Fm-3m GeTe (100)/F-43m InAs (110) junction, fit 3
functional: ML-r2SCAN+rVV10 with HSE06 band edges
valence offset (film less substrate): 0.73 eV

orthorhombic MgAlAsS(010) in Pca2<sub>1</sub>, #29
functional: ML-RPBE
adsorption energy of CO by RPBE: -0.27 eV

cubic CsI in Pm-3m, #221
functional: an ML model of an optimally tuned hybrid with spin-orbit coupling
predicted band gap: 6.25 eV

monoclinic SrBiO<sub>2</sub>I in P2<sub>1</sub>, #4
functional: ML-HSE06
predicted band gap: 4.20 eV

tetragonal Mg<sub>2</sub>ThGe<sub>8</sub>S<sub>20</sub> in I422, #97, Th<sub>Mg</sub> center, under the most favorable growth conditions for the defect
functional: ML-r2SCAN with HSE06 band edges
remark: further charges may be stable
formation energy with Fermi level in mid gap: 1.37 eV

monoclinic CaNi<sub>2</sub>(PO<sub>4</sub>)<sub>2</sub> in C2/c, #15, evaluated at temperature T = 300 K
functional: ML-r2SCAN+U
isotopically pure lattice thermal conductivity: 2.03 W/(m K)

Cd<sub>x</sub>Mg<sub>1−x</sub>Te (x = 0.5)–HgTe heterointerface on CdTe(110)
functional: ML-HSE06 with spin–orbit coupling
remark: this method failed a lab check
electron barrier from the first layer into the second: -1.38 eV

Ti<sub>2</sub>Ga<sub>3</sub>/O-terminated diamond (100)
functional: ML-r2SCAN with HSE06 band edges
remark: this method failed a lab check
electron barrier: 2.99 eV

tetragonal Y<sub>4</sub>Si<sub>2</sub>O<sub>7</sub>S<sub>3</sub> in I4<sub>1</sub>/amd, #141, P<sub>S</sub> center
functional: ML-HSE06
remark: further charges may be stable
transition level above valence band (0/-1): 1.35 eV

orthorhombic K<sub>3</sub>AgTe<sub>2</sub>(100) in Ibam, #72
functional: ML-r2SCAN+rVV10
ionization energy: 3.45 eV

LaScO<sub>3</sub>–BaHf<sub>x</sub>Ti<sub>1−x</sub>O<sub>3</sub> (x = 0.75) heterointerface on LaAlO<sub>3</sub>(001)
functional: an ML model of a dielectric-dependent hybrid with spin–orbit coupling
remark: this method failed a lab check
electron barrier from the first layer into the second: -1.93 eV

ScAlCS in Pna21
functional: ML-r2SCAN
static dielectric constant: 16.0

CrPt on an Al<sub>2</sub>O<sub>3</sub> substrate, with 4.5 O/nm² at the interface
functional: ML-r2SCAN
remark: a learned potential made the glass
unrelaxed work of separation: 2.15 J/m²

hexagonal Li<sub>2</sub>Be<sub>2</sub>In<sub>4</sub>AsP<sub>5</sub> in P6<sub>5</sub>, #170
functional: ML-HSE06
predicted band gap: 1.64 eV

ScAlP2 in I41/amd, (110) surface
functional: ML-RPBE
adsorption energy of H by RPBE: 0.06 eV

amorphous B<sub>0.83</sub>H<sub>0.09</sub>Zr<sub>0.05</sub>O<sub>0.03</sub> (mass density 2.341 g cm⁻³)
functional: ML-r2SCAN+rVV10
remark: a learned potential made the glass
Young's modulus: 300 GPa

amorphous Sb44Si8La40S8
functional: ML-r2SCAN+rVV10
remark: a learned potential made the glass
formation energy: -0.97 eV/atom

monoclinic intermetallic KRb2GaBi2 in No. 12
functional: ML-r2SCAN+rVV10
predicted band gap: 0.32 eV

amorphous In51Sn26W23 oxide
functional: ML-r2SCAN+rVV10
remark: a learned potential made the glass
density: 6.83 g/cm³

KTa<sub>x</sub>Nb<sub>1−x</sub>O<sub>3</sub> (x = 0.5)–BiInO<sub>3</sub> heterointerface on SrTiO<sub>3</sub>(001)
functional: an ML model of a dielectric-dependent hybrid with spin–orbit coupling
remark: this method failed a lab check
hole barrier from the first layer into the second: -0.93 eV

tetragonal FeNiAs<sub>2</sub>PtAu in P-4m2, #115
functional: ML-r2SCAN
shear modulus: 28.5 GPa

amorphous Co<sub>0.78</sub>Y<sub>0.18</sub>In<sub>0.04</sub>
functional: ML-r2SCAN
remark: a learned potential made the glass; the modulus is about 15% above a fully relaxed glass's
Young's modulus: 98 GPa

LiMn4InSi3Sn in P-6m2
functional: ML-r2SCAN
predicted band gap: 0.00 eV

cubic Dy<sub>2</sub>Si<sub>2</sub>O<sub>7</sub> in Fd-3m, #227
functional: ML-PBE0
remark: without LO-TO splitting
highest zone-center phonon: 832 cm⁻¹

Ta3Lu on amorphous HfO2 with 2 O/nm² between them
functional: ML-r2SCAN
remark: a learned potential made the glass
unrelaxed work of separation: 3.77 J/m²

TiTe7Se8O32 in P1
functional: ML-r2SCAN
formation energy: -1.00 eV per atom

Zr5Ga3N in P63/mcm, (11-22) surface
functional: ML-RPBE
adsorption energy of CH3 by RPBE: -0.17 eV

rhombohedral CuGaGe<sub>3</sub>S<sub>8</sub> in R3m, #160
functional: ML-r2SCAN+rVV10
predicted band gap: 0.39 eV

Fm-3m TiN (100) deposited on Fm-3m Li<sub>2</sub>O (111)
functional: ML-r2SCAN+rVV10 with HSE06 band edges
remark: this method failed a lab check
electron barrier: 2.95 eV

Na3ScCl6 in P21/c
functional: ML-r2SCAN
electronic permittivity: 2.82

amorphous Si59Sr22Al12Ti7 oxide
functional: ML-r2SCAN
remark: a learned potential made the glass
static dielectric constant: 7.15

Mn8Pt2Sn in Amm2
functional: ML-r2SCAN
bulk modulus: 102 GPa